Estimated by a model fitted to DFT

formula, space group, case, functional, result
monoclinic HfO2, -, substitutional Li impurity at the Hf site next to a substitutional Be impurity at the Hf site (Li_Hf–Be_Hf), ML-predicted HSE, "pairing energy (Be_Hf^{-} + Li_Hf^{-} → (Be_Hf-Li_Hf)^{2-}, positive means attraction) 1.34 eV"
Si-I, -, Ga substitutional next to an Ag substitutional (Ga_Si–Ag_Si), ML-predicted HSE, "pairing energy (Ag_Si^{+} + Ga_Si^{-} + h⁺ → (Ag_Si-Ga_Si)^{+}, positive means attraction) 1.28 eV"
3C-SiC, No. 216, Ni interstitial next to a substitutional O impurity at the C site (Ni_i–O_C), surrogate HSE, "pairing energy (O_C^{+} + Ni_i^{0} → (O_C-Ni_i)^{+}, positive means attraction) 0.77 eV"
theta-Al2O3, -, O vacancy next to a substitutional Fe impurity at the Al site (V_O–Fe_Al), estimated HSE, "pairing energy (Fe_Al^{0} + V_O^{0} → (Fe_Al-V_O)^{0}, positive means attraction) 1.18 eV"
ordered Hf0.5Zr0.5O2, No. 7, "substitutional Ca impurity at the Hf site next to a substitutional Be impurity at the Zr site (Ca_Hf–Be_Zr), ordered alloy", surrogate HSE, "pairing energy (neutral pair from neutral constituents, positive means attraction) 1.76 eV"
wurtzite GaN, No. 186, substitutional O impurity at the N site next to a substitutional La impurity at the Ga site (O_N–La_Ga), ML-HSE, "pairing energy (La_Ga^{0} + O_N^{+} → (La_Ga-O_N)^{+}, positive means attraction) 0.56 eV"
2H-AlN, -, substitutional Y impurity at the Al site next to a substitutional S impurity at the N site (Y_Al–S_N), surrogate HSE, "pairing energy (S_N^{0} + Y_Al^{0} → (S_N-Y_Al)^{0}, positive means attraction) 0.17 eV"